Surrogate-model predictions

Crystal & Space group & Case & Functional & Pair binding energy at total charge +3 [eV] \\
\hline
monoclinic HfO2 & P21/c & N_i interstitial beside substitutional P on the Hf sublattice & surrogate HSE06 & 1.04 \\